Estimates from a network trained on simulations (not simulated directly).

[ML-HSE06] Cs3(CO3)Cl (Pnma, no. 62): predicted electronic band gap = 5.4 eV
[ML-HSE06] C2H14N2La2O16S4 (P21/c): predicted electronic band gap = 7.1 eV
[an ML model of an optimally tuned hybrid] YCuMo2S8 (yttrium copper molybdenum sulfide) (P2/c, no. 13): predicted electronic band gap = 1.5 eV
[ML-HSE06] Hf2VZnO3F9 (C2221): predicted electronic band gap = 4.4 eV
[ML-HSE06] ZrCu5PtPb2S10 (P3m1, no. 156): predicted electronic band gap = 0.0 eV
[ML-DD-RSH-CAM with spin-orbit coupling] C7H5ClN4O (P21/c, no. 14): predicted electronic band gap = 5.1 eV
[ML-GW (G0W0 from r²SCAN)] CsRh(SeO4)2 (P-3, no. 147): predicted electronic band gap = 4.3 eV
[ML-HSE06] CoTlH (cobalt thallium hydride) (R-3m, no. 166): predicted electronic band gap = 0.0 eV
[ML-HSE06] Hf4Ta8O15 (Pbca): predicted electronic band gap = 1.2 eV
[ML-HSE06] Rb4SnGeTe6 (P1): predicted electronic band gap = 1.6 eV
[ML-HSE06] Sr4Cu4O11 (Amm2): predicted electronic band gap = 0.2 eV
[ML-HSE06+D3] Sr5Cd4O8(OH)F (P-3m1): predicted electronic band gap = 2.8 eV
[ML-HSE06] C7H7Br (P21, no. 4): predicted electronic band gap = 4.4 eV
[ML-DD-RSH-CAM with spin-orbit coupling] RaCa3Se2S2 (P1): predicted electronic band gap = 3.7 eV
[ML-HSE06] Y4NCl6 (Pbam, no. 55): predicted electronic band gap = 0.0 eV
[ML-HSE06] orthorhombic Ba2SiP4: predicted electronic band gap = 1.4 eV